Output of a DFT surrogate for possibly hypothetical materials (not calculations).

When melt-quenched amorphous Si$_{0.52}$Y$_{0.36}$Sc$_{0.12}$O$_{1.76}$ is calculated with an ML model of a learned potential, the mass per unit volume is 3.57 g cm⁻³.